Machine-learning estimates, not calculations

At the ML-estimated r2SCAN+rVV10 level, Ge₄As₂Te₇(0001) deposited on CrBr₃(0001) shows an ideal work of separation (W_sep) of 0.23 J m-2.

According to ML-estimated r2SCAN+rVV10, Ti₄O₅(001) deposited on monoclinic MoO₂(010) has an ideal work of separation (W_sep) of 2.15 J m-2.

At the ML-estimated r2SCAN+rVV10 level, Ti₂AlN(0001) deposited on Tb(10-10) shows an ideal work of separation (W_sep) of 2.82 J m-2.

At the ML-estimated r2SCAN+rVV10 level, CsN₃(110) deposited on CuBSe₂(103) shows an ideal work of separation (W_sep) of 0.22 J m-2.

According to ML-estimated r2SCAN+rVV10, Ag(100) deposited on ZrMo₂(111) has an ideal work of separation (W_sep) of 3.01 J m-2.

According to ML-estimated r2SCAN+rVV10, VIr₃(110) deposited on NdRhO₃(100) (remark: this method failed a lab check: work of separation) has an ideal work of separation (W_sep) of 3.71 J m-2.

At the ML-estimated r2SCAN+rVV10 level, Pd(111) deposited on NaScO₂(0001) (remark: this method failed a lab check: work of separation) shows an ideal work of separation (W_sep) of 0.76 J m-2.

At the ML-estimated r2SCAN+rVV10 level, Ni₂In₃(0001) deposited on Bi₂Te₂Se(0001) (remark: this method failed a lab check: work of separation) shows an ideal work of separation (W_sep) of 0.61 J m-2.

According to ML-estimated r2SCAN+rVV10, CdF₂(111) deposited on LiZnN(110) has an ideal work of separation (W_sep) of 1.51 J m-2.

According to ML-estimated r2SCAN+rVV10, Cmcm CaTi2O4(010) on Im-3m Nb(110) has an ideal work of separation (W_sep) of 2.75 J m-2.

According to ML-estimated r2SCAN+rVV10, TlErS₂(0001) deposited on Y₂Si₂O₇(110) has an ideal work of separation (W_sep) of 0.24 J m-2.

At the ML-estimated r2SCAN+rVV10 level, Pm-3m HfRu(111) on Fm-3m CaS(100) (remark: this method failed a lab check: work of separation) shows an ideal work of separation (W_sep) of 1.67 J m-2.

At the ML-estimated r2SCAN+rVV10 level, ErSb(100) deposited on Ni₃Si(111) shows an ideal work of separation (W_sep) of 2.27 J m-2.

At the ML-estimated r2SCAN+rVV10 level, V₃B₂(100) deposited on Ag₂BaGeS₄(110) (remark: this method failed a lab check: work of separation) shows an ideal work of separation (W_sep) of 2.47 J m-2.

According to ML-estimated r2SCAN+rVV10, LaRh(010) deposited on TiO₂(101) (P4₂/mnm) (remark: this method failed a lab check: work of separation) has an ideal work of separation (W_sep) of 1.51 J m-2.

According to ML-estimated r2SCAN+rVV10, Nb₂Se(001) deposited on TiAl(110) has an ideal work of separation (W_sep) of 1.71 J m-2.